Values estimated by a neural network for materials that may not exist (not first-principles results)

At the ML-DFT-r2SCAN level, the (001) surface plane of BaAgP3O9 in P2_12_12_1 shows an ionization potential of 6.11 eV.

At the ML-DFT-r2SCAN level, the (10-11) surface plane of CaScAsSe in R3m shows an ionization potential of 4.23 eV.